Estimates for ideal, clean interfaces

P21/c MoO2(10-1) on Cmcm ZrSi2(001)
functional: surrogate r2SCAN+rVV10
work of separation: 1.91 J/m²

ErMg (110)/RbAlF₄ (100) interface
functional: surrogate r2SCAN+rVV10
remark: this method failed a lab check: work of separation
work of separation: 0.97 J/m²

GaAs (111)B/Mg₃Sb₂ (0001) interface
functional: surrogate r2SCAN+rVV10
work of separation: 1.29 J/m²

HfSi (001)/NbP (101) interface
functional: surrogate r2SCAN+rVV10
work of separation: 2.66 J/m²

Ti₃O (101̄0)/trigonal SiO₂ (101̄0) interface
functional: surrogate r2SCAN+rVV10
remark: this method failed a lab check: work of separation
work of separation: 3.88 J/m²

P4/mmm TiAlN2(110) [rock salt (100)] on F-43m InP(100)
functional: surrogate r2SCAN+rVV10
remark: this method failed a lab check: work of separation
work of separation: 1.21 J/m²

Au (100)/tetragonal GeO₂ (100) interface
functional: surrogate r2SCAN+rVV10
remark: this method failed a lab check: work of separation
work of separation: 0.57 J/m²

P21 HfZrO4(001) [ferroelectric hafnia (100)] on P-3m1 Pr2O2S(0001)
functional: surrogate r2SCAN+rVV10
work of separation: 1.44 J/m²